Estimates, from a fitted model

For each compound: ML-estimated ionization potential [eV]; ML-estimated volume per atom [Å³]; ML-estimated band-gap energy [eV]; ML-estimated shear modulus G [GPa]
GeH$_8$C$_2$Br$_3$N$_2$: 6.68, 14.0, 3.8, 6.1
ZrS$_{1.51}$O$_{0.49}$: 7.08, 18.9, 2.4, 39
CuYSe$_2$: 5.42, 23, 1.8, 27
K3Li3Ti2F12: 4.29, 13.8, 3.2, 21
ZrO$_{0.45}$Se$_{1.55}$: 6.27, 22, 1.3, 30
CaMg$_2$P$_2$: 4.58, 22, 2.1, 43